# Estimates from a network trained on simulations for materials that may not exist

Crystal & Space group & System & Theory & Result \\
\hline
Sr6SiO8 & Fm-3m & at 300 K & ML-r2SCAN & isotopically pure lattice thermal conductivity 3.6 W/(m K) \\
Ag2Sc2HfS6 & P-31m & absolute temperature 300 K & ML-r2SCAN & isotopically pure lattice thermal conductivity 1.08 W/(m K) \\
LaAsTe3 & Pna2_1 & absolute temperature 300 K & ML-r2SCAN & isotopically pure lattice thermal conductivity 0.76 W/(m K) \\
C12H14O4S & P2_1 & - & ML-r2SCAN & mean lattice thermal conductivity with one isotope of each element at 300 K by the Boltzmann equation in r2SCAN 1.27 W/(m K) \\
Cs2SnBrCl5 & I4mm & - & ML-r2SCAN & mean lattice thermal conductivity with one isotope of each element at 300 K by the Boltzmann equation in r2SCAN 0.49 W/(m K) \\
Zn3In2S6 & R3 & - & ML-r2SCAN & mean lattice thermal conductivity with one isotope of each element at 300 K by the Boltzmann equation in r2SCAN 6.9 W/(m K) \\
CaSmAlSiO6 & R3 & temperature: 300 & ML-r2SCAN & mean lattice thermal conductivity with one isotope of each element at 300 K by the Boltzmann equation in r2SCAN 6.4 W/(m K) \\
Gd2(SO3)3 & P-1 & absolute temperature 300 K & ML-r2SCAN & isotopically pure lattice thermal conductivity 1.36 W/(m K) \\
WIrBr6 & R-3 & absolute temperature 300 K & ML-r2SCAN & isotopically pure lattice thermal conductivity 2.00 W/(m K) \\
WCrN4 & P-6m2 & temperature: 300 & ML-r2SCAN & mean lattice thermal conductivity with one isotope of each element at 300 K by the Boltzmann equation in r2SCAN 163 W/(m K) \\
Hf3Ge3Pt4S19 & P-3 & at 300 K & ML-r2SCAN+rVV10 & isotopically pure lattice thermal conductivity 6.4 W/(m K) \\
Rb3NaMoO5 & P3 & absolute temperature 300 K & ML-r2SCAN & isotopically pure lattice thermal conductivity 0.91 W/(m K) \\
CdSn3BrF13 & P21/m & at 300 K & ML-r2SCAN & isotopically pure lattice thermal conductivity 1.20 W/(m K) \\
Ag2CaSiSe4 & I-42m & absolute temperature 300 K & ML-r2SCAN+rVV10 & isotopically pure lattice thermal conductivity 0.43 W/(m K) \\
MgAl6Nb6O18 & R-3 & absolute temperature 300 K & ML-r2SCAN & isotopically pure lattice thermal conductivity 18.7 W/(m K) \\
CsClO3 (cesium chlorate) & P2_12_12_1 & absolute temperature 300 K & ML-r2SCAN & isotopically pure lattice thermal conductivity 0.63 W/(m K) \\